About these data: all values are estimated by a machine-learned model of the named method and are neither calculated nor measured. Some random noise has been added.

Property: pair binding energy (neutral defects, positive = bound); system: the hydrogen–scandium complex (H_i–Sc_Si) in diamond cubic silicon (No. 227); ML-hybrid DFT (HSE06) value: 2.5 eV.
If you need the pairing energy (isolated defects minus complex) for neutral defects for a palladium interstitial defect next to a substitutional ruthenium impurity at the silicon site (Pd_i–Ru_Si) in zinc blende Si0.5Ge0.5 (chemically ordered alloy), ML-hybrid DFT (HSE06) gives 1.63 eV.
Note on the SnV complex in diamond-cubic Ge (Fd-3m) after capturing a single Na interstitial: interstitial binding energy (relative to the existing neutral cluster and a distant neutral interstitial, positive if bound) with ML-hybrid DFT (HSE06) is about 1.9 eV.
Entry for a vacancy decorated with one S and one Te on adjacent substitutional sites in diamond-cubic Ge (Fd-3m): ML-hybrid DFT (HSE06) total neutral-cluster binding energy = about 4.63 eV.
With the ML-hybrid DFT (HSE06) functional, the incremental interstitial binding energy for the complex formed when a single W interstitial joins the vacancy-dopant cluster Be4V in diamond cubic silicon (Fd$\bar{3}$m) (remark: all defects neutral) works out to 2.8 eV.
